Surrogate-model predictions

Formula & Functional & Remark & Work of separation [J/m^2] \\
\hline
Fm-3m ScS(100) on Cmcm NaAlF4(010) & estimated r2SCAN+rVV10 & this method failed a lab check: work of separation & 0.26 \\
Zr$_{3}$GeO$_{8}$(001)/Sr$_{4}$As$_{2}$O(001) & estimated r2SCAN+rVV10 & - & 1.11 \\